Surrogate-model predictions

crystal & method & remark & interfacial work of separation [J/m²] \\
\hline
P4/mmm TlAlF4(001) on I41/a CaMoO4(001) & surrogate r2SCAN+rVV10 & - & 0.32 \\
cubic TiW(111) [bcc (111)] on top of monoclinic CaGa$_{4}$O$_{7}$(20$\bar{1}$) & surrogate r2SCAN+rVV10 & this method failed a lab check: work of separation & 3.77 \\
cubic HfN(100) on top of pyrochlore Bi$_{2}$Ru$_{2}$O$_{7}$(100) & surrogate r2SCAN+rVV10 & - & 3.27 \\
rhombohedral KSmS$_{2}$(0001) on top of tetragonal Ba$_{2}$OTe(001) & surrogate r2SCAN+rVV10 & - & 0.24 \\
Cmce Ga(100) on C2/m TiO(20-1) & surrogate r2SCAN+rVV10 & - & 1.95 \\
D03 Fe$_{3}$Si(100) on top of tetragonal ZrH$_{2}$(101) & surrogate r2SCAN+rVV10 & - & 2.96 \\
NaCl-type NdS(100) on top of tetragonal Sr$_{2}$Nb$_{5}$O$_{9}$(001) & surrogate r2SCAN+rVV10 & - & 2 \\
cubic YB$_{12}$(111) on top of CsCl-type ThTe(111) & surrogate r2SCAN+rVV10 & - & 4.03 \\
spinel MgSc$_{2}$S$_{4}$(110) on top of orthorhombic GaO$_{2}$H(100) & surrogate r2SCAN+rVV10 & - & 0.69 \\
Pnma Sr3GeO(100) on P42/nmc ZrO2(100) & surrogate r2SCAN+rVV10 & - & 1.16 \\
P-6m2 LiPd(10-10) on I4/mcm W2B(001) & surrogate r2SCAN+rVV10 & - & 4.14 \\
tetragonal YSi$_{2}$(001) on top of tetragonal AlInAs$_{2}$(001) [zincblende (100)] & surrogate r2SCAN+rVV10 & this method failed a lab check: work of separation & 1.27 \\
P63/mmc WB2(0001) on P42/n Nb3Si(110) & surrogate r2SCAN+rVV10 & - & 6.33 \\
cubic NbO(100) on top of face-centered cubic Ag(111) & surrogate r2SCAN+rVV10 & - & 2.44 \\
P-6m2 MoP(0001) on Pmmn RuB2(110) & surrogate r2SCAN+rVV10 & - & 5.29 \\
P42/mnm TaO2(100) on P-3m1 BaMg2Bi2(0001) & surrogate r2SCAN+rVV10 & this method failed a lab check: work of separation & 0.84 \\
monoclinic Al$_{2}$Ge$_{2}$O$_{7}$(11$\bar{1}$) on top of rhombohedral InBO$_{3}$(10$\bar{1}$4) & surrogate r2SCAN+rVV10 & - & 0.73 \\
R-3m Y2C(0001) on Cmcm CaSO4(100) & surrogate r2SCAN+rVV10 & this method failed a lab check: work of separation & 0.83 \\
face-centered cubic Ni(111) on top of hexagonal TaS$_{2}$(0001) & surrogate r2SCAN+rVV10 & - & 2.05 \\
trigonal SnS$_{2}$(0001) on top of orthorhombic GeS(100) & surrogate r2SCAN+rVV10 & - & 0.33 \\
C15 MgCu$_{2}$(111) on top of tetragonal VNi$_{3}$(101) & surrogate r2SCAN+rVV10 & - & 3.96 \\
cubic NiMnSb(110) on top of orthorhombic Si$_{2}$CN$_{4}$(100) & surrogate r2SCAN+rVV10 & this method failed a lab check: work of separation & 1.3 \\
P21/m Pt6Si5(001) on Fm-3m BaF2(110) & surrogate r2SCAN+rVV10 & this method failed a lab check: work of separation & 0.79 \\
cubic Bi$_{2}$Sn$_{2}$O$_{7}$(110) on top of cubic BaF$_{2}$(110) & surrogate r2SCAN+rVV10 & - & 0.56 \\